Machine-learning estimates, not calculations

ML-predicted r2SCAN+rVV10 run on CoB(001) covered by Pt2Si(100) finished: ideal work of separation (W_sep) = 3.7 J m-2
ML-predicted r2SCAN+rVV10 run on TiSi(210) covered by NbGe2(10-10) finished: ideal work of separation (W_sep) = 2.62 J m-2